Re: ML-estimated formation enthalpy of Br4O2Sb6
It's -0.65 eV/atom.

Re: ML-estimated thermal conductivity κ of Cl12In2K3Na3 (Ia-3d)
It's 1.08 W/(m K).

Re: ML-estimated band gap of Cd3PtS13Si3Tl6
It's 2.93 electronvolts.

Re: ML-estimated Debye temperature Θ_D of B2MnRh2
It's 250 K.

Re: ML-estimated band gap of NiO0.88F0.12 (R-3m)
It's 3.72 electronvolts.

Re: ML-estimated band gap of Br2O9Si3Sr4
It's 6.14 electronvolts.

Re: ML-estimated thermal conductivity κ of C3Pt2Si
It's 20.4 W/(m K).

Re: ML-estimated band gap of Cs0.6Tl2.4PdBr5
It's 1.73 electronvolts.

Re: ML-estimated a lattice parameter of LiCdSb (F-43m)
It's 7.26 Å.

Re: ML-estimated Debye temperature Θ_D of K0.076Rb0.874Ni1.86Se2
It's 190 K.

Re: ML-estimated static dielectric constant ε(0) of Co2O3
It's 16.1.

Re: ML-estimated bulk modulus of MnSi2Al
It's 150 gigapascals.